Estimates for ideal, clean interfaces

crystal; functional; remark; result
TiTe2(0001) [P-3m1] covered by LiZn(111) [Fd-3m]; surrogate r2SCAN+rVV10; -; interface separation energy 0.9 J m-2
Pt(111) on a FeB-type TiSi(210) substrate; surrogate r2SCAN+rVV10; this method has passed no lab check, and failed one on pairs that react; work of interfacial separation per unit area 4.3 J m-2
RbLuSe2(11-20) [R-3m] covered by TaAs2(20-1) [C2/m]; surrogate r2SCAN+rVV10; this method failed a lab check: work of separation; interface separation energy 0.6 J m-2
CoGe(001) [C2/m] covered by HfB2(0001) [P6/mmm]; surrogate r2SCAN+rVV10; -; interface separation energy 4.6 J m-2
Mo(110) on a SiC(10−10) (4H type) substrate; surrogate r2SCAN+rVV10; this method failed its lab check; work of interfacial separation per unit area 3.8 J m-2
YbIn(110) [Pm-3m] covered by Nb5N6(0001) [P63/mcm]; surrogate r2SCAN+rVV10; -; interface separation energy 2.1 J m-2
Co(0001) on an aluminium diboride-type MgB2(10−11) substrate; surrogate r2SCAN+rVV10; this method has passed no lab check, and failed one on pairs that react; work of interfacial separation per unit area 4 J m-2
ZrN(100) [Fm-3m] covered by NbRh3(110) [Pm-3m]; surrogate r2SCAN+rVV10; -; interface separation energy 3.3 J m-2